- Y2WIr3 (P63/mmc), (10-10) surface: ML-DFT-r2SCAN work function 3.35 eV